Surrogate-model predictions

compound & method & remark & result \\
\hline
Fd-3m HfW2(110) on Fm-3m Pt(100) & surrogate r2SCAN+rVV10 & - & work of separation per unit area 6.54 J m-2 \\
SrPd5(0001)/LaPt2(111) junction & surrogate r2SCAN+rVV10 & - & work of separation per unit area 4.44 J m-2 \\
BaCu2Se2(001)/copper zinc silicon sulfide (110) junction & surrogate r2SCAN+rVV10 & - & work of separation per unit area 0.79 J m-2 \\
cadmium diphosphide (100)/cubic lanthanum aluminate (110) junction & surrogate r2SCAN+rVV10 & - & work of separation per unit area 0.98 J m-2 \\
rhodium(110)/Nb6C5(11-1) junction & surrogate r2SCAN+rVV10 & - & work of separation per unit area 4.4 J m-2 \\
Cu15Si4(110)/Ca3PN(110) junction & surrogate r2SCAN+rVV10 & this method failed a lab check: work of separation & work of separation per unit area 2.01 J m-2 \\
Fm-3m Pt(100) on P4/mmm Ba2Nb5O9(001) & surrogate r2SCAN+rVV10 & - & work of separation per unit area 2.22 J m-2 \\
α-MoB-type tungsten monoboride (110) covered by cobalt(0001) & surrogate r2SCAN+rVV10 & this method has passed no lab check, and failed one on pairs that react & interface separation energy 4.27 J m-2 \\
P63/mmc AlTi4N3(0001) on F-43m GaP(111)B & surrogate r2SCAN+rVV10 & this method failed a lab check: work of separation & work of separation per unit area 3.95 J m-2 \\
Ba2ZrS4(001)/cesium lead fluoride (100) junction & surrogate r2SCAN+rVV10 & - & work of separation per unit area 0.71 J m-2 \\
titanium disilicide (001) [Fddd]/tin disulfide (0001) junction & surrogate r2SCAN+rVV10 & this method failed a lab check: work of separation & work of separation per unit area 1.81 J m-2 \\
YZn(110)/Ti3AlC(100) junction & surrogate r2SCAN+rVV10 & - & work of separation per unit area 2.66 J m-2 \\
FeCo(110)/thallium antimony telluride (0001) junction & surrogate r2SCAN+rVV10 & this method failed a lab check: work of separation & work of separation per unit area 0.77 J m-2 \\
YIr2(111)/magnesium selenide (100) junction & surrogate r2SCAN+rVV10 & this method failed a lab check: work of separation & work of separation per unit area 1.83 J m-2 \\
cubic tantalum nitride (100)/ytterbium(110) junction & surrogate r2SCAN+rVV10 & - & work of separation per unit area 1.48 J m-2 \\
Ti-ended 211 MAX-type Ti2AlN(0001) covered by nickel(111) & surrogate r2SCAN+rVV10 & this method has passed no lab check, and failed one on pairs that react & interface separation energy 5.64 J m-2 \\